{"compound": "Y₆Bi₅S", "space_group": "#157", "method": "ML-r2SCAN+rVV10", "shear modulus G [GPa]": 37.8}
{"compound": "CaCu₄Ga₆", "space_group": "#187", "method": "ML-r2SCAN", "shear modulus G [GPa]": 36.6}
{"compound": "ordered Na₂Hf₀.₇₅Zr₀.₂₅WO₆", "space_group": "#146", "method": "ML-r2SCAN", "shear modulus G [GPa]": 76}
{"compound": "KYHf₃CN₄", "space_group": "#186", "method": "ML-r2SCAN", "shear modulus G [GPa]": 99}
{"compound": "K₂BaFeI₆", "space_group": "#36", "method": "ML-r2SCAN", "shear modulus G [GPa]": 4.70}
{"compound": "Ba₃Au₂", "space_group": "#121", "method": "ML-r2SCAN", "shear modulus G [GPa]": 8.6}
{"compound": "Li₂CaPt₃", "space_group": "#191", "method": "ML-r2SCAN", "shear modulus G [GPa]": 48.3}
{"compound": "C₁₂H₁₄MgCl₂N₂", "space_group": "#8", "method": "ML-r2SCAN+rVV10", "shear modulus G [GPa]": 5.2}
{"compound": "TiTa₃", "space_group": "#65", "method": "ML-r2SCAN", "shear modulus G [GPa]": 50}
{"compound": "NaAgCu₂O₄", "space_group": "#147", "method": "ML-r2SCAN+U", "shear modulus G [GPa]": 27.8}
{"compound": "ZrTa₃Ti₂B₅C", "space_group": "#65", "method": "ML-r2SCAN", "shear modulus G [GPa]": 203}
{"compound": "Ga₃CoAs₄", "space_group": "#11", "method": "ML-r2SCAN", "shear modulus G [GPa]": 41.4}